Surrogate-model predictions

We ran ML-predicted r2SCAN on Nb substituting Ga and migrating via a Ga vacancy [-3] in GaN (wurtzite) and found that its energy barrier for diffusion (excluding formation) is 2.57 eV.

We ran surrogate r2SCAN on As migration by the interstitial mechanism in Y2O3 (space group Ia-3) (bixbyite, charge +1) and found that its rate-limiting migration barrier is 1.06 eV.

When molybdenum migration by the interstitial mechanism in ZrO2 (space group P42/nmc) (tetragonal, charge +4) is calculated with ML-estimated r2SCAN, the migration enthalpy is 2.41 eV.

When As in interstitial configuration with charge -1 in C (space group Fd-3m) (diamond-cubic) is calculated with ML-HSE06, the migration barrier is 5.17 eV.

We ran ML-HSE06 on Cd migration by the interstitial mechanism in GeO2 (space group P3121) (α-quartz, charge +2) and found that its rate-limiting migration barrier is 0.26 eV.

When In_i(+3) in zinc-blende ZnSe is calculated with ML-r2SCAN, the long-range migration barrier is 1.25 eV.

When H_i(+1) in α-quartz SiO2 is calculated with surrogate r2SCAN, the migration enthalpy is 0.49 eV.

When P migration by the vacancy mechanism in HfO2 (space group P21/c) (monoclinic, on O's site, paired with a vacancy of O, charge -1) is calculated with estimated HSE06, the activation energy for migration is 3.26 eV.

When the +1 state of Co in interstitial configuration in crystalline InGaZnO4, with Ga and Zn ordered in rows is calculated with surrogate r2SCAN, the rate-limiting migration barrier is 0.57 eV.

When In_Zn–V_Zn pair in charge state -1 in wurtzite ZnO is calculated with ML-HSE06, the long-range migration barrier is 1.22 eV.

When Ta atom at an interstitial site carrying total charge +4 in Al2O3 (space group C2/m) (θ-phase) is calculated with ML-predicted r2SCAN, the migration barrier is 1.81 eV.

When Na on B moving with a neighbouring V_B with charge -3 in BAs (zinc-blende) is calculated with ML-estimated r2SCAN, the migration energy is 3.84 eV.

We ran ML-r2SCAN on the 0 state of Si_Ga + V_Ga complex in zinc-blende GaSb and found that its migration barrier is 1.65 eV.

We ran ML-estimated r²SCAN on vanadium migration by the interstitial mechanism in GaP (space group F-43m) (zinc-blende, charge +3) and found that its migration barrier is 1.43 eV.

We ran surrogate r2SCAN on F on the C site paired with a C vacancy with charge +1 in SiC (4H) and found that its migration enthalpy is 3.83 eV.

When interstitially diffusing P in charge state +3 in hafnon, HfSiO4 is calculated with ML-estimated r2SCAN, the energy barrier for diffusion (excluding formation) is 1.85 eV.